N on O's site in CuMoO4 (I41/a) was studied in ML-r2SCAN with HSE06 band edges (remark: further charges may be stable), where its E(0/-1) - E_VBM equals 1.92 eV. The N_{O} defect in Cu2MoO4 (Fddd) was studied in ML-r2SCAN with HSE06 band edges (remark: further charges may be stable), where its E(0/-1) - E_VBM equals 0.86 eV. The Se_{I} defect in BiI3 (R-3) was studied in ML-HSE06 (remark: further charges may be stable), where its E(0/-1) - E_VBM equals 0.92 eV. The Cr_{Lu} defect in orthorhombic LaLuO3 was studied in ML-r2SCAN with HSE06 band edges (remark: further charges may be stable), where its E(0/-1) - E_VBM equals 4.19 eV. Within ML-HSE06, the Te_{i} defect in Ba3Al6Si2Te16Se4 (P63mc) (remark: further charges may be stable) is found to have an E(0/-1) - E_VBM of 1.31 eV. The V_{Cd} defect in ordered Mg0.1Zn0.1Cd0.35Hg0.45Se (P-1) was studied in ML-HSE06 (remark: further charges may be stable), where its E(0/-1) - E_VBM equals 0.44 eV. Within ML-r2SCAN+rVV10 with HSE06 band edges, the Ga_{Ge} defect in In2GeTe4 (P3) (remark: further charges may be stable) is found to have an E(0/-1) - E_VBM of 0.35 eV. The Sr_{Mg} defect in MgWO3F2 (Cmcm) was studied in ML-r2SCAN with HSE06 band edges (remark: further charges may be stable), where its E(0/-1) - E_VBM equals 5.44 eV. Within ML-r2SCAN with HSE06 band edges, Cd vacancy in CdAsP (I212121) (remark: further charges may be stable) is found to have an E(0/-1) - E_VBM of 0.14 eV. Within ML-HSE06, Al vacancy in ZnAl3O5 (P21/c) (remark: further charges may be stable) is found to have an E(0/-1) - E_VBM of 0.50 eV. The S_{Si} defect in WSiS4 (P-6m2) was studied in ML-HSE06 (remark: further charges may be stable), where its E(0/-1) - E_VBM equals 1.02 eV. The C_{O} defect in thoreaulite (SnTa2O6) was studied in ML-r2SCAN with HSE06 band edges (remark: further charges may be stable), where its E(0/-1) - E_VBM equals 0.89 eV. Within ML-DD-RSH-CAM, S on Al's site in Al5P3S3 (Pmm2) (remark: further charges may be stable) is found to have an E(0/-1) - E_VBM of 1.42 eV. The Nb_{Si} defect in SiC (P63mc) was studied in ML-HSE06 (remark: further charges may be stable), where its E(0/-1) - E_VBM equals 2.79 eV. The H_{i} defect in HfS2 (P63/mmc) was studied in ML-r2SCAN+rVV10 with HSE06 band edges (remark: further charges may be stable), where its E(0/-1) - E_VBM equals 1.80 eV. Within ML-r2SCAN with HSE06 band edges, the S_{Cd} defect in CdBeS2 (Pna21) (remark: further charges may be stable) is found to have an E(0/-1) - E_VBM of 1.85 eV. The P_{V} defect in Cd2VO3(PO4) (Cm) was studied in ML-r2SCAN with HSE06 band edges (remark: further charges may be stable), where its E(0/-1) - E_VBM equals 3.79 eV. Fe on Zn's site in ZnBe2Se3 (Cc) was studied in ML-HSE06 (remark: further charges may be stable), where its E(0/-1) - E_VBM equals 2.65 eV. The Mn_{Mo} defect in SrMoO4 (I41/a) was studied in ML-r2SCAN with HSE06 band edges (remark: further charges may be stable), where its E(0/-1) - E_VBM equals 2.70 eV. Cl on S's site in NaSbS2 (C2/c) was studied in ML-r2SCAN with HSE06 band edges (remark: further charges may be stable), where its E(0/-1) - E_VBM equals 1.14 eV. Zr on Sb's site in Mg2GaSbN4 (Pmn21) was studied in ML-HSE06 (remark: further charges may be stable), where its E(0/-1) - E_VBM equals 0.67 eV. The As_{Se} defect in BaB2Se6 (Cmce) was studied in ML-r2SCAN with HSE06 band edges (remark: further charges may be stable), where its E(0/-1) - E_VBM equals 1.16 eV. Within ML-HSE06, the C_{O} defect in Y3O4Cl (Cmcm) (remark: further charges may be stable) is found to have an E(0/-1) - E_VBM of 3.54 eV. Within ML-r2SCAN+rVV10 with HSE06 band edges, the Br_{i} defect in K2Rb4Mg9Br24 (C2/m) (remark: further charges may be stable) is found to have an E(0/-1) - E_VBM of 1.95 eV.